Surrogate-model predictions

| compound | symmetry | system | method | remark | result |
|---|---|---|---|---|---|
| m-HfO2 | - | N_i interstitial beside Al replacing a Hf atom | estimated HSE06 | - | binding energy with the Fermi level at mid-gap 0.77 eV |
| Si-I | - | Bi on Si's site next to interstitial Li | estimated HSE06 | shallow levels aren't counted | +2/+1 level, VBM-referenced 0.78 eV |
| BN | F-43m | C at a site normally held by B adjacent to Si substituting for B | ML-HSE06 | - | binding energy (Fermi level at the conduction band's bottom) 1.31 eV |
| wurtzite GaN | - | Fe on the Ga site paired with Si replacing a N atom | ML-predicted HSE06 | shallow levels aren't counted | position of the +2/+1 level above the VBM 0.74 eV |
| monoclinic Ga2O3 | - | Sr on the Ga sublattice next to the C-on-O substitution | ML-estimated HSE06 | shallow levels aren't counted | -1/-2 ionization level above the VBM 4.07 eV |
| HfZrO4 | Pc | N substituting for O with Y at a site normally held by Hf as its nearest neighbour, an ordered alloy | ML-predicted HSE06 | - | binding energy (positive if they attract) (N_O(+1) + Y_Hf(-1) → N_O–Y_Hf(0)) 0.23 eV |
| HfSiO4 | I41/amd | migration of interstitial S, zircon-type, charge 0 | ML-predicted r2SCAN | - | migration barrier 0.49 eV |
| wurtzite AlN | P63mc | missing nitrogen atom paired with a manganese atom at an interstitial site | estimated HSE06 | - | fixed-charge binding energy for v_N(0) + Mn_i(0) → v_N–Mn_i(0) 2.18 eV |
| α-Al2O3 | - | diffusing N interstitials carrying total charge +1 | surrogate r2SCAN | - | migration barrier 2.7 eV |
| 4H-SiC | P63mc | Pd on Si's site next to vanadium (V, which isn't a vacancy) on C's site | estimated HSE06 hybrid DFT | - | binding energy E_b for neutral pair from neutral constituents (> 0 is attractive) 2.47 eV |
| tetragonal ZrO2 | - | diffusing K interstitials [+1] | ML-estimated r2SCAN | - | long-range migration barrier 1.85 eV |
| α-quartz SiO2 | - | single N interstitial in the first coordination shell of a single S atom replacing O | estimated HSE06 | shallow levels aren't counted | transition level for 0/-1 relative to the VBM 4.22 eV |
| rutile SnO2 | P42/mnm | Ag at a Sn site next to Hf on the Sn site | surrogate HSE06 | shallow levels aren't counted | transition level below conduction band (-1/-2) 1.32 eV |
| zinc-blende GaP | - | Hf interstitial, q = +2 | ML-estimated r2SCAN | - | diffusion barrier 1.58 eV |
| zinc-blende GaAs | - | nearest-neighbour pair of Nb occupying one Ga site and Te at a site normally held by As | surrogate HSE06 | - | energy released by the reaction Nb_Ga(+1) + Te_As(+1) → Nb_Ga–Te_As(+2) -0.21 eV |
| bixbyite In2O3 | - | As_O-Cl_i complex | surrogate HSE06 | - | reaction energy gain for As_O(+3) + Cl_i(+1) → As_O–Cl_i(+4) -0.57 eV |